ML estimates for materials that may not exist (not first-principles results).

With ML-r2SCAN and HSE06, we obtain for MgCoSi4O10 [P4/ncc] a strongest IR peak position of 1007 cm-1.
Calculations on HfNBr [C222] with ML-r2SCAN+rVV10 and r2SCAN yield a strongest IR peak position of 510 cm-1.
Calculations on Al3Nb3USrBa6O22 [Fm-3m] with ML-r2SCAN yield a strongest IR peak position of 320 cm-1.
With ML-r2SCAN, we obtain for BaCa2MgSi2O8 [P-3m1] a strongest IR peak position of 929 cm-1.